Output of a DFT surrogate for known or invented materials.

We ran ML-r2SCAN with hybrid band edges on the a-MgTiO3/MoTe2 monolayer insulator-semiconductor interface (remark: a learned potential made the glass; this method failed a lab check) and found that its electron injection barrier is 1.25 eV.
We ran ML-r2SCAN with hybrid band edges on the a-P0.6Nd0.4O2.1/WSe2 monolayer insulator-semiconductor interface (remark: a learned potential made the glass; this method failed a lab check; 4f levels left out) and found that its electron injection barrier is 2.57 eV.
We ran ML-r2SCAN with hybrid band edges on amorphous Hf0.6P0.4O2.2 on monolayer MoS2 (remark: a learned potential made the glass; this method failed a lab check) and found that its electron injection barrier is 2.54 eV.
When the a-Nd0.6Mg0.4O1.3/InAlAs2 insulator-semiconductor interface is calculated with ML-r2SCAN with hybrid band edges (remark: a learned potential made the glass; this method failed a lab check; 4f levels left out), the electron injection barrier is 1.64 eV.
We ran ML-r2SCAN with hybrid band edges on amorphous Ge0.5Ta0.5O1.93N0.21 on 4H-SiC (remark: a learned potential made the glass; this method failed a lab check) and found that its electron injection barrier is 0.47 eV.
We ran ML-r2SCAN with hybrid band edges on the a-Ge0.6Hf0.4O2/GaN insulator-semiconductor interface (remark: a learned potential made the glass; this method failed a lab check) and found that its electron injection barrier is 1.47 eV.
When the a-Zr0.6Al0.4O1.8/Si insulator-semiconductor interface is calculated with ML-r2SCAN with hybrid band edges (remark: a learned potential made the glass; this method failed a lab check), the electron injection barrier is 1.31 eV.
When amorphous La0.7Zr0.3O1.65 on InGaAs2 is calculated with ML-r2SCAN with hybrid band edges (remark: a learned potential made the glass; this method failed a lab check), the electron injection barrier is 2.78 eV.
We ran ML-r2SCAN with hybrid band edges on the a-HfO2/3C-SiC insulator-semiconductor interface (remark: a learned potential made the glass; this method failed a lab check) and found that its electron injection barrier is 2.42 eV.
When amorphous Sm2O3 on InGaAs2 is calculated with ML-r2SCAN with hybrid band edges, after melting in r2SCAN (remark: this method failed a lab check; 4f levels left out), the electron injection barrier is 2.33 eV.
We ran ML-r2SCAN with hybrid band edges on amorphous Hf0.6Tb0.4O1.8 on GaAs (remark: a learned potential made the glass; this method failed a lab check; 4f levels left out) and found that its electron injection barrier is 2.06 eV.
When the a-Ca0.5Zn0.5O0.73N0.18/GaN insulator-semiconductor interface is calculated with ML-r2SCAN with hybrid band edges (remark: a learned potential made the glass; this method failed a lab check), the electron injection barrier is -0.02 eV.
We ran ML-r2SCAN with hybrid band edges on the a-B2O3/3C-SiC insulator-semiconductor interface (remark: a learned potential made the glass; this method failed a lab check) and found that its electron injection barrier is 4.24 eV.
When amorphous Si0.8Sc0.2O1.63N0.18 on InGaSb2 is calculated with ML-r2SCAN with hybrid band edges (remark: a learned potential made the glass; this method failed a lab check), the electron injection barrier is 4.06 eV.
When the a-AlO1.09N0.27/MoTe2 monolayer insulator-semiconductor interface is calculated with ML-r2SCAN with hybrid band edges (remark: a learned potential made the glass; this method failed a lab check), the electron injection barrier is 1.33 eV.
We ran ML-r2SCAN with hybrid band edges on amorphous Si0.6Ge0.4O2 on 4H-SiC (remark: a learned potential made the glass; this method failed a lab check) and found that its electron injection barrier is 1.66 eV.
When the a-PTaO5/GaN insulator-semiconductor interface is calculated with ML-r2SCAN with hybrid band edges (remark: a learned potential made the glass; this method failed a lab check), the electron injection barrier is 2.06 eV.
When the a-Al0.8Pd0.2O1.6/WSe2 monolayer insulator-semiconductor interface is calculated with ML-r2SCAN with hybrid band edges (remark: a learned potential made the glass; this method failed a lab check), the electron injection barrier is 0.40 eV.
We ran ML-r2SCAN with hybrid band edges on the a-LuTaO4/MoTe2 monolayer insulator-semiconductor interface (remark: a learned potential made the glass; this method failed a lab check) and found that its electron injection barrier is 1.52 eV.
When the a-Ta0.6Dy0.4O2.1/WS2 monolayer insulator-semiconductor interface is calculated with ML-r2SCAN with hybrid band edges (remark: a learned potential made the glass; this method failed a lab check; 4f levels left out), the electron injection barrier is 1.50 eV.
When the a-Y2O3/GaSb insulator-semiconductor interface is calculated with ML-r2SCAN with hybrid band edges (remark: a learned potential made the glass; this method failed a lab check), the electron injection barrier is 1.96 eV.
We ran ML-r2SCAN with hybrid band edges on the a-B0.5Ti0.5O1.5N0.17/Si3Ge insulator-semiconductor interface (remark: a learned potential made the glass; this method failed a lab check) and found that its electron injection barrier is 0.73 eV.
When the a-P0.6Ga0.4O2.1/Ge insulator-semiconductor interface is calculated with ML-r2SCAN with hybrid band edges (remark: a learned potential made the glass; this method failed a lab check), the electron injection barrier is 3.33 eV.
We ran ML-r2SCAN with hybrid band edges on amorphous Hf0.5Zr0.5O1.71N0.19 on 4H-SiC (remark: a learned potential made the glass; this method failed a lab check) and found that its electron injection barrier is 0.29 eV.
When amorphous Al0.5Hf0.5O1.07N0.46 on Si is calculated with ML-r2SCAN with hybrid band edges (remark: a learned potential made the glass; this method failed a lab check), the electron injection barrier is 1.11 eV.
We ran ML-r2SCAN with hybrid band edges on the a-La0.6Si0.4O1.24N0.31/GaN insulator-semiconductor interface (remark: a learned potential made the glass; this method failed a lab check) and found that its electron injection barrier is 2.02 eV.
We ran ML-r2SCAN with hybrid band edges on the a-Ti0.9Ga0.1O1.95/GaAs insulator-semiconductor interface (remark: a learned potential made the glass; this method failed a lab check) and found that its electron injection barrier is 0.61 eV.
We ran ML-r2SCAN with hybrid band edges on the a-Ca0.9Hf0.1O1.1/GaAs insulator-semiconductor interface (remark: a learned potential made the glass; this method failed a lab check) and found that its electron injection barrier is 1.50 eV.
We ran ML-r2SCAN with hybrid band edges on the a-Zr0.8Al0.2O1.9/GaN insulator-semiconductor interface (remark: a learned potential made the glass; this method failed a lab check) and found that its electron injection barrier is 1.54 eV.
When the a-HfO1.45N0.36/GaN insulator-semiconductor interface is calculated with ML-r2SCAN with hybrid band edges (remark: a learned potential made the glass; this method failed a lab check), the electron injection barrier is 1.32 eV.
When the a-Ti0.9Al0.1O1.42P0.35/GaN insulator-semiconductor interface is calculated with ML-r2SCAN with hybrid band edges (remark: a learned potential made the glass; this method failed a lab check), the electron injection barrier is 0.81 eV.
When the a-Nb0.9Mg0.1O1.43N0.61/4H-SiC insulator-semiconductor interface is calculated with ML-r2SCAN with hybrid band edges (remark: a learned potential made the glass; this method failed a lab check), the electron injection barrier is -0.74 eV.